| Crystal | Theory | Remark | Work of separation [J/m²] |
|---|---|---|---|
| film of Tl(0001) on orthorhombic perovskite-structured LaScO3(001) | ML-r²SCAN+rVV10 | this method failed a lab check | 0.58 |
| Rh(111) on HfC(110) (rock salt structure) | ML-r²SCAN+rVV10 | this method failed a lab check | 5.07 |
| Cd(0001) on NbSi2(11−21) (C40 structure) | ML-r²SCAN+rVV10 | this method failed a lab check | 1.56 |
| film of Al3Sc(111) on A-type sesquioxide-structured La2O3(0001) | ML-r²SCAN+rVV10 | this method failed a lab check | 1.08 |
| film of Pb(001) on β-YF3-structured YF3(001) | ML-r²SCAN+rVV10 | this method failed a lab check | 0.36 |
| film of Os(0001) on β-NaFeO2-structured LiGaO2(010) | ML-r²SCAN+rVV10 | this method failed a lab check | 1.69 |
| Ru(0001) on C-ended Ti3AlC(111) (antiperovskite structure) | ML-r²SCAN+rVV10 | this method failed a lab check | 5.41 |
| film of Ti(0001) on lithiophosphate-structured Li3PO4(110) | ML-r²SCAN+rVV10 | this method failed a lab check | 1.03 |
| film of In(101) on β-YF3-structured YF3(111) | ML-r²SCAN+rVV10 | this method failed a lab check | 0.36 |
| film of Rh(001) on orthorhombic perovskite-structured LaScO3(001) | ML-r²SCAN+rVV10 | this method failed a lab check | 1.92 |
| film of Bi(0001) on Ru-terminated caesium chloride-structured RuSi(111) | ML-r²SCAN+rVV10 | this method failed a lab check | 1.28 |
| film of Re(0001) on rock salt-structured ZrN(001) | ML-r²SCAN+rVV10 | this method failed a lab check | 3.20 |